Machine-learning estimates, not calculations

Within ML-estimated HSE06, the K_Zn-Fe_i complex in InGaZnO4 (P2/m) (an ordered alloy) is found to have a pair binding energy for a Fermi level at mid-gap of 1.06 eV.
La on the Zr site paired with a C atom at an interstitial site in monoclinic ZrO2 was studied in surrogate HSE06, where its binding energy (positive if they attract) (Fermi level at the host's own trapped hole's level) equals 0.36 eV.